crystal	symmetry	functional	me* [mₑ]
trigonal KLiPuI6	P-31c	ML-r²SCAN+rVV10	18.4
monoclinic Tl2Zn(SeO4)2·6H2O	P2_1/c	ML-r²SCAN+U	1.11
monoclinic Cu2Ti4O9	C2/m	ML-r²SCAN+U	4.1
cubic trithorium tetranitride (Th3N4)	I-43d	ML-HSE06 with spin-orbit coupling where it matters, over all directions	0.59
orthorhombic NbBrF8	Pcca	ML-r²SCAN+rVV10	6.7
monoclinic LiAgH6N2Cl2	P2_1	ML-r²SCAN+rVV10	0.53
monoclinic Rb2Na2PuO4	C2/m	ML-r2SCAN	12.2
triclinic C10H6F4Au2N2S	P-1	ML-r²SCAN+rVV10	2.9
monoclinic CaMn6CdO8	P2_1/c	ML-r2SCAN	0.34
FrBa2Ca2F9	Pnma	ML-r2SCAN	0.53
orthorhombic K2AgCoF6	Immm	ML-r²SCAN+U	8.8
La36W5TeO72	P-1	ML-r2SCAN	6.4
monoclinic Fr2Pt2O7	C2/m	ML-r2SCAN	7.0
monoclinic SrLu2F8	Cm	ML-r2SCAN	0.57
cubic Mg2ZrPt	F-43m	ML-r2SCAN	0.91
monoclinic C6H10N8O12Pt	C2/c	ML-r²SCAN+rVV10	7.9
monoclinic Mg2VBr6	C2/m	ML-r²SCAN+U+rVV10	4.0
Rb4BeZnSe4	P-3	ML-r²SCAN+rVV10	0.30
Cs4BaP6S18	R3c	ML-r2SCAN	2.76
Sr3Ce2ZrP6	C2/m	ML-r²SCAN+rVV10	6.2
monoclinic InOsO4F	C2/m	ML-r2SCAN	5.9
Ca2ZrTiSi2O10	P-1	ML-r2SCAN	5.4
tetragonal BaFe2Sb2O9	I4/mmm	ML-r²SCAN, without spin-orbit coupling, over all directions	1.79
monoclinic Mn(LaF4)F	C2/c	ML-r²SCAN+U	17.3
monoclinic Ba4La4Fe4Mo3SeO24	P2_1/m	ML-r²SCAN+U	4.7
CaAg(SeO3)2	C2/c	ML-HSE06 with spin-orbit coupling where it matters, over all directions	8.8
triclinic Ta2Mn3ZnO12	P1	ML-r²SCAN+U	2.73
tetragonal Zn6TeMoO12	P-42_1m	ML-r2SCAN	0.59
RbLiTlBi	R3m	ML-r²SCAN+rVV10	0.29
Sm3CuSiS7	P63	ML-r2SCAN	0.80
monoclinic K3LaBi2S6	C2/c	ML-r²SCAN+rVV10	0.64
tetragonal Na14MgSi4	I-42d	ML-r2SCAN	0.212